{"formula": "TiCuAs2", "sg": "No. 129", "xc": "ML-r²SCAN+rVV10", "longitudinal sound speed [km/s]": 5.21}
{"formula": "MgNiPbF6", "sg": "P42nm", "xc": "ML-r²SCAN+U", "elastic constant (C66) [GPa]": 78.4}
{"formula": "Al3P2N3O4", "sg": "No. 108", "xc": "ML-DFT-r2SCAN", "magnetic moment [μB per atom]": 0.000}
{"formula": "Fe2PdCu9", "sg": "No. 123", "xc": "ML-DFT-r2SCAN", "resistivity times mean free path along best axis [×10⁻¹⁶ Ω m²]": 11.3}
{"formula": "CuMgCoSnSe4", "sg": "No. 82", "xc": "ML-r²SCAN+rVV10", "cohesive energy with spin-orbit coupling [eV/atom]": 3.62}
{"formula": "Zr8InGaSb4S2", "sg": "R-3m", "xc": "ML-DFT-r2SCAN", "permittivity at 633 nm (ε1)": 2.9}
{"formula": "CsZnAuTe2", "sg": "No. 67", "xc": "ML-r²SCAN+rVV10 shifted to the HSE06 gap", "direct absorption at 589 nm [per μm]": 0.1}
{"formula": "Bi4PdRh", "sg": "No. 12", "xc": "ML-DFT-r2SCAN", "colour CIELAB (L*)": 83.7}